Sr₅Ni₂Rh in I4/mcm by ML-DFT-r2SCAN -> plasma frequency ωp 2.0 eV